crystal & space group & theory & reflectance at 550 nm [%] \\
\hline
MgSb2 & I4/mmm & ML-r2SCAN+rVV10 & 63.4 \\
ZrOs2Ga2 & I4/mmm & ML-r²SCAN & 48.4 \\
Ni3Rh2Si3 & Cmcm & ML-r²SCAN & 49.5 \\
Y5Pb4Ga & P4/mmm & ML-r²SCAN & 55.3 \\
Ta2NbAu & P4/mmm & ML-r²SCAN & 56.4 \\
Hf4Ru3Zn & Pmmm & ML-r²SCAN & 53.3 \\
ordered CaMg0.75Zn0.25 & Pmm2 & ML-r²SCAN & 72.1 \\
TeGa5 & P4/mmm & ML-r²SCAN & 79.8 \\
LaRhIn2 & Cmcm & ML-r²SCAN & 51.4 \\
Zr2Au3Pd & R-3m & ML-r²SCAN & 52.2 \\
Al3S2 & R-3c & ML-r²SCAN & 39.6 \\
IrPtCuAl & P-62m & ML-r²SCAN & 55.3 \\